We used a machine-learned model to estimate what the named method would give for every value below; these are not calculations or measurements. Some random noise has been added.

Turning to an O_Sb-C_i pair in GaSb (gallium(III) antimonide), the ML-predicted hybrid DFT (HSE06) complex binding energy (neutral defects, energy released on pairing) amounts to 2.69 eV.
Our ML-predicted hybrid DFT (HSE06) estimate of the binding energy (positive if they attract) (between neutral defects) for the Au(W)-As(W) associate in tungstenite (WS₂) (No. 194) is 0.66 eV.
We report the ML-predicted hybrid DFT (HSE06) binding energy Eb for neutral defects (positive if bound) for a Te-on-N substitution adjacent to an interstitial Sc atom in beta-Si3N4 as -0.4 eV.
The ML-predicted hybrid DFT (HSE06) value of the association energy (> 0 is attractive) for neutral pair from neutral constituents for Co on Ga's site next to F on As's site in zinc-blende GaAs (F-43m) is 0.4 eV.
The complex binding energy for neutral pair from neutral constituents (positive if bound) that ML-predicted hybrid DFT (HSE06) assigns to the vacancy–tantalum complex (V_B–Ta_i) in zinc blende BAs is 3.16 eV.
In this work, the E_bind (energy cost of separating the pair) for neutral defects for Cd on In's site next to interstitial Mn in zinc-blende InP (F-43m) at the ML-predicted hybrid DFT (HSE06) level is 1.81 eV.
If ML-predicted hybrid DFT (HSE06) is used for the 1NN complex of Si substituting for Te with an adsorbed vanadium atom in monolayer MoTe₂, the resulting neutral complex binding energy is 1.5 eV.
